Estimated by a model fitted to DFT

Compound  Method  Remark  Work of separation [J m-2]
Nb₂AlC(0001)/trigonal SiO₂(101̄0) junction  estimated r2SCAN+rVV10  this method failed a lab check: work of separation  3.46
ScNi₂(111)/Nd₂O₂Se(0001) junction  estimated r2SCAN+rVV10  this method failed a lab check: work of separation  1.8
Fm-3m Pt(100) on Pnma Ru2Si(100)  estimated r2SCAN+rVV10  -  4.45
TaIrTe₄(001)/CoPt(100) junction  estimated r2SCAN+rVV10  -  1.63